Au(111) contact to 1L PdSe2 by ML-r2SCAN+rVV10 => ideal work of separation (unrelaxed) 0.83 J m⁻²
In(001) contact to 1L GeS by ML-r2SCAN+rVV10 => ideal work of separation (unrelaxed) 0.46 J m⁻²